Learned estimates of DFT results (not first-principles results).

* MoBrCl3 in Pbam: ML-r2SCAN+U+rVV10 effective hole mass 4.6 mₑ
* Co4Si3O12 in No. 122: ML-r2SCAN meta-GGA predicted energy band gap 1.28 eV
* FrUCl6 in No. 166: ML-r2SCAN+U+rVV10 electron band mass 8.4 mₑ
* junction between InP and InGaP (62.5% In), coherently strained to (001)-oriented In0.375Al0.625As: ML-HSE06 + spin-orbit coupling (remark: this method failed a lab check) ΔE_c (In0.625Ga0.375P relative to InP) 0.13 eV